Learned estimates of DFT results for materials that may not exist.

We ran ML-DFT-r2SCAN on the (150) surface of Y2Pd4Ga3 [Cmce] and found that its E_vac − EF is 3.86 eV. When Mo10RuSb5 [I422] is calculated with ML-DFT-r2SCAN, the bulk modulus B is 198 GPa. When NdSe2(100) with a hexagonal NbN(10-10) overlayer is calculated with ML-r²SCAN+rVV10 with HSE06 band edges (remark: this method failed a lab check; 4f levels left out), the Schottky barrier height for electrons is 0.27 eV. When V6WRu [I4/mmm] is calculated with ML-DFT-r2SCAN, the estimated band gap is 0.00 eV. We ran ML-DD-RSH-CAM on antisite aluminum on the boron sublattice in AlB3O6 [P63/m] (remark: further charges may be stable) and found that its E(+/0) - E_VBM is 2.70 eV. We ran ML-DFT-r2SCAN on Ti2Ga3 deposited on Ge(110) and found that its interfacial energy is 0.79 J m-2. When a-ZnO-HfO2 (molar ratio 59:41) is calculated with ML-r²SCAN+rVV10 (remark: a learned potential made the glass), the formation energy is -2.63 eV/atom. We ran ML-DFT-r2SCAN on a-Nb2O5-BaO-TiO2 (molar ratio 69.5:23.7:6.8) (remark: a learned potential made the glass) and found that its εs is 22.3. We ran ML-DFT-r2SCAN on Na3OCl [Pm-3m] and found that its hole effective mass is 4.4 mₑ. When Hf8Pt2In [Imm2] is calculated with ML-DFT-r2SCAN, the plasma frequency ωp is 2.33 eV. We ran ML-DFT-r2SCAN on a-Fe56B36P8 (remark: a learned potential made the glass; the modulus is about 15% above a fully relaxed glass's) and found that its elastic modulus (E) is 211 GPa. We ran ML-DFT-r2SCAN on SrGe deposited on ZnO(0001) and found that its interfacial energy is -1.45 J m-2. When the Mg–Zn antisite pair in ordered Mg0.75Zn0.25Te [P-43m] (charge: 0) is calculated with ML-r²SCAN+rVV10, the energy cost of swapping two nearby atoms is -0.08 eV. We ran ML-r²SCAN with hybrid band edges on a-Mg0.8Zr0.2O0.87N0.22 on a Ge substrate (remark: a learned potential made the glass; this method failed a lab check) and found that its CBO (Mg0.8Zr0.2O0.87N0.22 relative to Ge) is 2.01 eV. When a-SiO2-Y2O3-SrO (molar ratio 93.3:2.6:4.1) is calculated with ML-DFT-r2SCAN (remark: a learned potential made the glass), the formation energy is -2.98 eV/atom. We ran ML-r²SCAN+rVV10 on bilayer Sb4Te3S3 (remark: this method failed a lab check) and found that its ideal work of separation is 0.301 J m-2. When a single silicon impurity atom in Sc [Im-3m] is calculated with ML-DFT-r2SCAN, the enthalpy of solution from the pure element is -1.39 eV. When a-Al0.6B0.4O1.5 on a ML MoS2 substrate is calculated with ML-r²SCAN with hybrid band edges (remark: a learned potential made the glass; this method failed a lab check), the CBO (Al0.6B0.4O1.5 relative to MoS2) is 2.68 eV. When Na2Mg3F8 [C2/m] is calculated with ML-r²SCAN+U (remark: without LO-TO splitting), the top zone-centre optical mode is 518 cm^-1. When Fe57Ta29C14 metallic glass is calculated with ML-DFT-r2SCAN (remark: a learned potential made the glass), the mass density (ρ) is 11.24 g/cm³. We ran ML-r²SCAN+rVV10 on a-Ga46Hf30Se19Te5 (remark: a learned potential made the glass) and found that its mass density (ρ) is 8.70 g/cm³. We ran ML-DFT-r2SCAN on Cs2RbTaPo4 [I-42m] and found that its ion-clamped dielectric constant (r²SCAN) is 5.09. When HfTi2B2N2 [R-3m] is calculated with ML-DFT-r2SCAN, the bulk modulus B is 275 GPa. We ran ML-HSE06+SOC on MgSe/CdSTe (25% Te), coherently strained to (110)-oriented InAs (remark: this method failed a lab check) and found that its hole barrier from MgSe into CdS0.75Te0.25 is -0.88 eV.